# Output of a DFT surrogate for real and hypothetical materials (not first-principles results)

With ML-DFT-r2SCAN, we obtain for Sr2AgGaN [#11] a shear modulus of 18.7 GPa.